These calculated values have been blurred a little, so none is exact

Task: estimate the approximate HSE06 result for Hf occupying one Al site paired with the Si-on-Al substitution at nearest-neighbour distance in alpha-Al2O3 (R-3c) (remark: Hf_Al–Si_Al(-4) can rearrange into a lower defect; some electrons of Hf_Al–Si_Al(-4) may be the host's own; some electrons of Si_Al(-3) may be the host's own).
Answer: reaction energy gain for Hf_Al(-1) + Si_Al(-3) → Hf_Al–Si_Al(-4) 2.06 eV

Task: estimate the approximate HSE06 result for gallium on the arsenic site paired with magnesium replacing a gallium atom in zinc-blende GaAs (F-43m).
Answer: reaction energy gain for Ga_As(0) + Mg_Ga(-1) → Ga_As–Mg_Ga(-1) 0.58 eV

Q: What does approximate HSE06 give for the Be_Ga-N_O complex in β-Ga2O3?
A: The binding energy (positive if they attract) (between neutral defects) is 0.59 eV.

Task: estimate the approximate HSE06 result for the As_Si substitutional defect with a vacancy on the O sublattice as its nearest neighbour in low quartz (SiO2) (remark: the host may rearrange around As_Si–v_O(+2); As_Si–v_O(+2) may not be converged).
Answer: defect-pair binding energy for As_Si(+1) + v_O(+1) → As_Si–v_O(+2) 1.54 eV

Q: What does approximate HSE06 give for the Al_Si-O_i complex in β-Si3N4?
A: The binding energy (positive if they attract) (between neutral defects) is 0.34 eV.

Q: What does approximate HSE06 give for the P_Ge-P_Si complex in SiGe, ordered as zinc blende (the real alloy is random) (remark: P_Ge–P_Si(+2) can rearrange into a lower defect; P_Ge–P_Si can rearrange into a lower defect; P_Si(+1) can rearrange into a lower defect)?
A: The complex binding energy for total charge +2 is -0.78 eV.

Task: estimate the approximate HSE06 result for a vacancy on the O sublattice adjacent to N at a site normally held by O in hexagonal La2O3 (remark: N_O–v_O(+6) has rearranged away from the named sites; N_O–v_O(+6) may not be converged; N_O(+4) may not be converged; a level of N_O–v_O may be missing).
Answer: association energy for N_O(+4) + v_O(+2) → N_O–v_O(+6) -0.44 eV

Task: estimate the approximate HSE06 result for Ti occupying one Si site paired with F at an interstitial site at nearest-neighbour distance in 4H-SiC.
Answer: binding energy when E_F lies at the valence band's top 1.44 eV

Task: estimate the approximate HSE06 result for Sn on Hf's site next to Ta on Hf's site in monoclinic HfO2.
Answer: binding energy with the Fermi level at the host's own trapped hole's level 0.17 eV

Task: estimate the approximate HSE06 result for P on Ge's site next to a vacancy of O in hexagonal GeO2 (remark: P_Ge–v_O(0) is lower with its parts further apart).
Answer: neutral complex dissociation energy -0.2 eV

Q: What does approximate HSE06 give for Mg replacing a Hf atom paired with substitutional Ti on the Hf sublattice in Hf0.5Zr0.5O2 in hafnia's polar orthorhombic form, with Hf and Zr in alternate (001) planes?
A: The binding energy (positive if they attract) (Mg_Hf(-2) + Ti_Hf(0) → Mg_Hf–Ti_Hf(-2)) is 0.31 eV.

Q: What does approximate HSE06 give for a Ni atom at an interstitial site beside Ge replacing a Si atom in silicon (remark: Ge_Si–Ni_i(0) is lower with its parts further apart)?
A: The binding energy (positive if they attract) (Ge_Si(0) + Ni_i(0) → Ge_Si–Ni_i(0)) is 0.11 eV.

Task: estimate the approximate HSE06 result for W at a site normally held by In paired with the V_Ga defect at nearest-neighbour distance in crystalline InGaZnO4, with Ga and Zn ordered in rows (remark: W_In–v_Ga can rearrange into a lower defect; v_Ga can rearrange into a lower defect).
Answer: pair binding energy (W_In(+2) + v_Ga(-3) → W_In–v_Ga(-1)) 2.42 eV

Q: What does approximate HSE06 give for the Al_Zn-Ga_Zn complex in wurtzite ZnO?
A: The binding energy of the pair in charge state +2 is -0.57 eV.

Q: What does approximate HSE06 give for the C_N-F_N pair in wurtzite GaN?
A: The stabilization energy of the pair in C_N(-1) + F_N(+2) → C_N–F_N(+1) is 0.94 eV.

Q: What does approximate HSE06 give for the nearest-neighbour pair of a vacancy on the O sublattice and the Ta_Zr substitutional defect in monoclinic ZrO2 (P21/c)?
A: The association energy for Ta_Zr(0) + v_O(0) → Ta_Zr–v_O(0) is 0.43 eV.